Q: What does ML-HSE06 on a learned potential's paths give for Y migration by the vacancy mechanism in KY2CuO4 in P-3m1 (charge: 2, path: the easiest)?
A: The migration energy ΔEm is 2.18 eV.

Q: What does ML-r2SCAN on a learned potential's paths give for nitrogen vacancy (V(N)) diffusion in HfP₃N₄ in Pm-3m (path: the easiest)?
A: The migration energy ΔEm is 1.38 eV.

Q: What does ML-r2SCAN on a learned potential's paths give for silicon vacancy (V(Si)) diffusion in BeMn₇Si₁₆ in I4/mmm (path: the easiest)?
A: The migration energy ΔEm is 0.74 eV.

Task: estimate the ML-r2SCAN+rVV10 on a learned potential's paths result for zinc interstitial migration in HgZn₃Te₃Se in P2₁ (ion charge: 2, path: the easiest).
Answer: migration energy ΔEm 0.52 eV